Surrogate-model predictions

- quartz-type GeO2, Mn_Ge substitutional defect immediately neighbouring Be on the Ge sublattice: surrogate HSE06 (remark: shallow levels aren't counted) transition level for 0/-1 relative to the VBM 2.24 eV
- 4H-SiC, first-neighbour pair formed by one Fe atom in an interstitial position and Ge at a site normally held by Si: ML-HSE06 stabilization energy of the pair in Ge_Si(0) + Fe_i(+1) → Ge_Si–Fe_i(+1) -0.06 eV
- baddeleyite-type HfO2, P on Hf's site next to interstitial Na: surrogate HSE06 pair binding energy at total charge 0 0.91 eV
- 2H-AlN, Ta occupying one Al site immediately neighbouring a single In atom replacing Al: ML-predicted HSE06 (remark: shallow levels aren't counted) thermodynamic charge transition level (0/-1) from the valence band 5.3 eV
- β-Ga2O3, Fe in place of one Ga atom paired with Re in place of one Ga atom: surrogate HSE06 binding energy (positive if they attract) (Fe_Ga(0) + Re_Ga(+3) → Fe_Ga–Re_Ga(+3)) 0.06 eV
- alpha-Al2O3 (space group R-3c), Ag on the Al sublattice as a nearest neighbour of the Zn-on-Al substitution: estimated HSE06 binding energy (positive if they attract) (Ag_Al(+1) + Zn_Al(+1) → Ag_Al–Zn_Al(+2)) 0.02 eV
- monoclinic ZrO2, nearest-neighbour pair of interstitial C and a single Y atom replacing Zr: estimated HSE06 binding energy for E_F pinned at the host's own trapped hole's level 0.71 eV
- HfZrO4 (space group Pc), complex of O substituting for Zr and one Na atom in an interstitial position at nearest-neighbour separation, an ordered alloy: ML-estimated HSE06 binding energy (attraction positive) for O_Zr(-5) + Na_i(-1) → O_Zr–Na_i(-6) 2.07 eV